- tetragonal ordered Mg<sub>0.5</sub>Zn<sub>0.5</sub>Te (space group #122), Al-for-Mg substitution (Al<sub>Mg</sub>), at the defect's most favorable μ limit: ML-r2SCAN+rVV10 with HSE06 band edges (remark: further charges may be stable) formation energy for E<sub>F</sub> in the middle of the band gap 0.19 eV
- In<sub>0.375</sub>Ga<sub>0.625</sub>As<sub>0.75</sub>P<sub>0.25</sub>/Al<sub>0.75</sub>In<sub>0.25</sub>As heterostructure, (110) orientation, at the in-plane lattice constant of Sn: ML-HSE06 + spin-orbit coupling (remark: this method failed a lab check) ΔE<sub>v</sub> (first layer relative to the second layer) 0.29 eV
- monoclinic Cs<sub>12</sub>Sb<sub>12</sub>SrTe<sub>36</sub>Zn<sub>11</sub> (space group #8): ML-HSEsol predicted VBM–CBM gap 1.24 eV
- Ni<sub>2</sub>P–Si (100) interface, with interfacial Mg: ML-DFT-r2SCAN interfacial energy 0.57 J/m²
- tetragonal AlVZn<sub>6</sub> (space group #123): ML-DFT-r2SCAN ω<sub>p</sub> 3.61 eV
- monoclinic ordered In<sub>0.125</sub>Al<sub>0.875</sub>N (space group #8), native N interstitial (N<sub>i</sub>): ML-r2SCAN with HSE06 band edges (remark: further charges may be stable) (−/0) thermodynamic transition level above the valence band edge 2.73 eV
- Co6AgAl (space group R-3m), (12-32) surface: ML-RPBE E<sub>ad</sub> of S using RPBE -1.80 eV
- Li5AlTe4 (space group Pmmn): ML-DFT-HSE06 predicted VBM–CBM gap 3.04 eV
- Ge<sub>0.24</sub>As<sub>0.55</sub>S<sub>0.21</sub> glass: ML-r2SCAN+D3 (remark: a learned potential made the glass) energy of formation per atom -0.01 eV atom⁻¹
- SrZn4Cu18Sn4Ir (space group Pm), (11-1) surface: an ML model of the study of adsorption in HSE06 (starting from r2SCAN's structures) HSE06 adsorption energy of H<sub>2</sub>O -0.68 eV
- K2Cu4MoAs2S10 (space group C222): ML-DFT-HSE06 electronic contribution to the dielectric constant 5.29
- YMnSbO6 (space group P312): ML-r2SCAN+U and HSE06 electronic contribution to the dielectric constant 4.33
- In<sub>0.75</sub>Al<sub>0.0625</sub>Ga<sub>0.1875</sub>P/Al<sub>0.25</sub>Ga<sub>0.75</sub>As<sub>0.4375</sub>P<sub>0.5625</sub> heterostructure, (001) orientation, at the in-plane lattice constant of InP: ML-HSE06 + spin-orbit coupling (remark: this method failed a lab check) ΔE<sub>c</sub> (second layer relative to the first layer) 0.10 eV
- rhombohedral GaZn<sub>11</sub>Zr (space group #160): ML-DFT-r2SCAN predicted VBM–CBM gap 0.00 eV
- CaPd2In3 (space group Cmcm): ML-DFT-r2SCAN shear modulus G 25.6 GPa
- Mg5Sn4 (space group P63/mcm): ML-DFT-r2SCAN ω<sub>p</sub> 5.16 eV
- orthorhombic AlMn<sub>2</sub>O<sub>6</sub> (space group #65), neutral O vacancy (V<sub>O</sub>), O-rich growth conditions: ML-DFT-r2SCAN defect formation enthalpy ΔH<sub>f</sub> 1.09 eV
- CuZn(110) on OsB2(110) (ruthenium diboride structure): ML-r2SCAN+rVV10 (remark: this method failed a lab check) interfacial cleavage energy 3.12 J/m²
- tetragonal AlBiNi<sub>2</sub>Ti<sub>2</sub> (space group #122), C-for-Bi substitution (C<sub>Bi</sub>): ML-DFT-HSE06 (remark: further charges may be stable) (0/+) thermodynamic transition level above the valence band edge 0.27 eV
- tetragonal ordered Mg<sub>0.5</sub>Zn<sub>0.5</sub>S (space group #115): ML-DFT-r2SCAN (remark: without LO-TO splitting) maximum zone-center phonon frequency (no LO-TO splitting) 356 cm⁻¹
- amorphous Sb66Zn5Te24Se5: ML-r2SCAN+rVV10 (remark: a learned potential made the glass) ρ 6.01 g/cc
- cubic CaSe (100)/tetragonal HgCdTe<sub>2</sub> (001) [zincblende (100)] interface: ML-r2SCAN+rVV10 with HSE06 band edges ΔE<sub>v</sub> (film relative to the substrate) -0.62 eV
- cubic O<sub>3</sub>Pb<sub>2</sub>Rb<sub>2</sub> (space group #199): ML-DFT-r2SCAN ε<sub>s</sub> 9.2
- In0.125Al0.8125Ga0.0625N/Mg0.1875Zn0.8125O on GaN(10−10): ML-HSE06 + spin-orbit coupling (remark: this method failed a lab check) ΔE<sub>c</sub> (second layer relative to the first layer) -0.60 eV